# A fitted model's guesses for real and hypothetical materials (not simulated directly)

With ML-DFT (r2SCAN), we obtain for Y4O4S3 [No. 38] a bulk modulus of 106 GPa.
With ML-r2SCAN+rVV10, we obtain for CsZr4N5 [R-3m] a bulk modulus of 169 GPa.